{"compound": "a-Hf0.41As0.06Te0.53", "method": "ML-r2SCAN+rVV10", "remark": "a learned potential made the glass", "elastic modulus [GPa]": 46.2}
{"compound": "orthorhombic Sr4YMg3GePt4", "space_group": "Pmmn", "method": "ML-r2SCAN meta-GGA", "Drude plasma frequency [eV]": 2.75}
{"compound": "I41md NbAs(001) on Pnnm OsAs2(001)", "method": "ML-r2SCAN+rVV10", "remark": "this method failed a lab check", "W_sep [J/m^2]": 4.17}
{"compound": "orthorhombic Li3BS3", "space_group": "Pnma", "system": "germanium replacing boron (Ge(B))", "method": "ML-DD-RSH-CAM", "remark": "further charges may be stable", "(+/0) level relative to the valence band maximum [eV]": 2.59}
{"compound": "trigonal In6MnSi2S14", "space_group": "P3", "method": "ML-r2SCAN meta-GGA", "conduction-band effective mass [m₀]": 0.31}
{"compound": "cubic Ti2IrBe(111)", "space_group": "Fm-3m", "method": "ML-r2SCAN meta-GGA", "γ_surf [J/m^2]": 1.94}
{"compound": "tetragonal Mg2Zn6BiRh3(221)", "space_group": "P-4b2", "method": "ML-BEEF-vdW, on RPBE's structures", "adsorption energy ΔE_ads of OH calculated with the BEEF-vdW functional [eV]": -0.83}
{"compound": "barium titanate–Ba0.5Pb0.5TiO3 heterointerface on Sr0.5Ca0.5ZrO3(001)", "method": "an ML model of a dielectric-dependent hybrid + spin-orbit coupling", "remark": "this method failed a lab check", "barrier height for electrons going from BaTiO3 to Ba0.5Pb0.5TiO3 [eV]": -0.05}
{"compound": "Si-ended lanthanum oxyorthosilicate (010)/lead(111) interface", "method": "ML-r2SCAN+rVV10 with HSE06 band edges", "electron injection barrier [eV]": 2.20}
{"compound": "Fm-3m BaF2(110) on P63/mmc PtSb(10-10)", "method": "ML-r2SCAN+rVV10", "remark": "this method failed a lab check", "W_sep [J/m^2]": 0.32}
{"compound": "a-SiYAlOxNy (Si:Y:Al = 87:9:4, O:N = 21:79)", "method": "ML-r2SCAN with HSE06's shift", "remark": "a learned potential made the glass; this method failed a lab check", "estimated E_Tauc [eV]": 4.49}
{"compound": "β-(Al0.125Ga0.875)2O3–β-Al0.75In0.5Ga0.75O3 heterointerface on β-AlGaO3(−201)", "method": "an ML model of a dielectric-dependent hybrid + spin-orbit coupling", "remark": "this method failed a lab check", "barrier height for holes going from β-Al0.25Ga1.75O3 to β-Al0.75In0.5Ga0.75O3 [eV]": -0.39}
{"compound": "LiBa2AlS4", "space_group": "P42/mcm", "method": "ML-r2SCAN+rVV10", "formation energy per atom [eV atom⁻¹]": -2.00}
{"compound": "tetragonal Ti2CrCu(101)", "space_group": "P4/mmm", "method": "ML-r2SCAN meta-GGA", "γ_surf [J/m^2]": 2.09}
{"compound": "HfZn14TePtRh7", "space_group": "P1", "method": "ML-HSE06 hybrid DFT", "estimated bandgap [eV]": 0.00}
{"compound": "InAlN (In fraction 0.25)–In0.1875Al0.3125Ga0.5N heterointerface on ZnO(0001)", "method": "ML-HSE06 + spin-orbit coupling", "remark": "this method failed a lab check", "barrier height for electrons going from In0.25Al0.75N to In0.1875Al0.3125Ga0.5N [eV]": -0.27}
{"compound": "monoclinic NiCuGa4", "space_group": "C2/m", "method": "ML-r2SCAN meta-GGA", "Drude plasma frequency [eV]": 6.66}
{"compound": "RbErO2(0001) (R-3m)/bismuth oxychloride (001) (P4/nmm) stack", "method": "ML-r2SCAN+rVV10", "remark": "this method failed a lab check", "W_sep [J/m^2]": 0.27}
{"compound": "orthorhombic Cd2AlSbS2", "space_group": "Pca21", "method": "ML-HSE06 hybrid DFT", "estimated bandgap [eV]": 1.71}
{"compound": "Ba dissolved in Rh at 800 K", "method": "ML-r2SCAN meta-GGA", "free energy of solute segregation to grain boundaries [eV]": -2.14}
{"compound": "TiO2-ended strontium titanate (001)/zinc(0001) interface", "method": "ML-r2SCAN+rVV10", "remark": "this method failed a lab check", "W_sep [J/m^2]": 0.69}
{"compound": "rhombohedral LiLuSe2", "space_group": "R-3m", "system": "nickel interstitial (Ni(i))", "method": "an ML model of the study of a defect (r2SCAN+rVV10, against HSE06's band edges)", "remark": "further charges may be stable", "formation energy of the defect with the Fermi level at mid-gap, under growth conditions that favour it [eV]": 1.32}
{"compound": "PdAs2 on BAs(110)", "method": "ML-r2SCAN meta-GGA", "areal energy density of the interface [J/m^2]": 1.51}
{"compound": "NaLiAlBS4", "space_group": "P21", "system": "Nb on Al's site", "method": "ML-r2SCAN+rVV10 with HSE06 band edges", "remark": "further charges may be stable", "(0/-) level relative to the valence band maximum [eV]": 3.40}
{"compound": "RhSn/SiGe(001) Schottky junction", "method": "ML-r2SCAN with HSE06 band edges", "remark": "this method failed a lab check", "electron injection barrier [eV]": 0.78}
{"compound": "Ir in Ni at 450 K", "method": "ML-r2SCAN meta-GGA", "free energy of solute segregation to grain boundaries [eV]": -0.22}
{"compound": "niobium monoxide (100) (Pm-3m)/alumina(100) (C2/m) stack", "method": "ML-r2SCAN+rVV10", "remark": "this method failed a lab check", "W_sep [J/m^2]": 2.40}
{"compound": "hexagonal MgBe2N2", "space_group": "P63/mmc", "system": "native nitrogen interstitial (N(i))", "method": "ML-HSE06 hybrid DFT", "remark": "further charges may be stable", "(0/-) level relative to the valence band maximum [eV]": 1.98}
{"compound": "nickel arsenide/3C-SiC(001) Schottky junction", "method": "ML-r2SCAN with HSE06 band edges", "remark": "this method failed a lab check", "electron injection barrier [eV]": 0.60}
{"compound": "a-Zn0.71Te0.14Si0.11Sn0.04O1.29", "method": "ML-r2SCAN+rVV10", "remark": "a learned potential made the glass", "energy of formation [eV atom⁻¹]": -1.78}
{"compound": "orthorhombic Bi2Se2S", "space_group": "Pnma", "system": "selenium-on-bismuth antisite (Se(Bi)), Δμ at the growth limit of lowest defect ΔHf", "method": "ML-r2SCAN+rVV10 with HSE06 band edges", "remark": "further charges may be stable", "midgap formation energy [eV]": 0.85}
{"compound": "amorphous Al68Sb25Ti7 oxide", "method": "ML-r2SCAN+rVV10", "remark": "a learned potential made the glass", "elastic modulus [GPa]": 144}